Estimated by a model fitted to DFT

1. Pbcn W2C(101)/P4/mmm MnIr(110) interface: ML-predicted r2SCAN+rVV10 work of separation W_sep 4.45 J m-2
2. Si-terminated CoSi(111)/Hf(0001) interface: ML-predicted r2SCAN+rVV10 (remark: this method has passed no lab check, and failed one on pairs that react) work of separation W_sep 4.57 J m-2
3. P6/mmm MgB2(0001)/Fm-3m YH2(111) interface: ML-predicted r2SCAN+rVV10 work of separation W_sep 3.2 J m-2
4. P63/mmc CuS(0001)/Pnnm Pd2B(110) interface: ML-predicted r2SCAN+rVV10 work of separation W_sep 1.65 J m-2
5. Pm-3m VIr3(111)/Fm-3m ZrO2(111) interface: ML-predicted r2SCAN+rVV10 (remark: this method failed a lab check: work of separation) work of separation W_sep 1.64 J m-2
6. Ta2B(101)/Fe(110) interface: ML-predicted r2SCAN+rVV10 (remark: this method has passed no lab check, and failed one on pairs that react) work of separation W_sep 4.78 J m-2
7. P63mc MgTe(11-20)/F-43m BeSe(110) interface: ML-predicted r2SCAN+rVV10 work of separation W_sep 0.21 J m-2
8. P-3m1 Ag2F(10-10)/I-42m Cu2CdGeSe4(103) interface: ML-predicted r2SCAN+rVV10 (remark: this method failed a lab check: work of separation) work of separation W_sep 0.79 J m-2